Estimates for ideal, clean interfaces

ML-estimated r²SCAN+rVV10 gives the B2 TlCl(100)/cubic KCl(100) interface a work of separation W_sep of 0.17 J/m².
ML-estimated r²SCAN+rVV10 predicts that Pm-3m TaIr3(111) on Pm-3m ScRh3(110) has a work of separation W_sep of 4.53 J/m².
ML-estimated r²SCAN+rVV10 gives the orthorhombic Sr₂PdO₃(001)/chalcopyrite MgGeP₂(110) interface a work of separation W_sep of 0.73 J/m².
ML-estimated r²SCAN+rVV10 gives the B1 NdSb(100)/cubic CoSi₂(111) interface a work of separation W_sep of 1.77 J/m².
ML-estimated r²SCAN+rVV10 gives the cubic Fe₄N(100)/hexagonal Ti(0001) interface a work of separation W_sep of 4.74 J/m².
ML-estimated r²SCAN+rVV10 gives the orthorhombic FeAl₃Si₂(001)/PbFCl-type LaSF(001) interface (remark: this method failed a lab check: work of separation) a work of separation W_sep of 0.97 J/m².
ML-estimated r²SCAN+rVV10 gives I4/mmm NbGa3(112) on Fm-3m Pb(111) a work of separation W_sep of 1.47 J/m².
ML-estimated r²SCAN+rVV10 gives the orthorhombic Mo₂C(111)/cubic Mo₃Ga(100) interface a work of separation W_sep of 4.85 J/m².
ML-estimated r²SCAN+rVV10 gives the monoclinic ZrTe₃(001)/scheelite-type CaZnF₄(101) interface (remark: this method failed a lab check: work of separation) a work of separation W_sep of 0.31 J/m².
ML-estimated r²SCAN+rVV10 predicts that Pbcm PbO(100) on P-3m1 Mg3Sb2(10-11) has a work of separation W_sep of 0.4 J/m².
ML-estimated r²SCAN+rVV10 predicts that the K(110)/CaMoO₄(112) interface (remark: this method failed a lab check: a work of adhesion's change between two substrates) has a work of separation W_sep of 0.68 J/m².
ML-estimated r²SCAN+rVV10 predicts that the rhombohedral AgScO₂(011̄2)/cubic SnTe(110) interface has a work of separation W_sep of 0.54 J/m².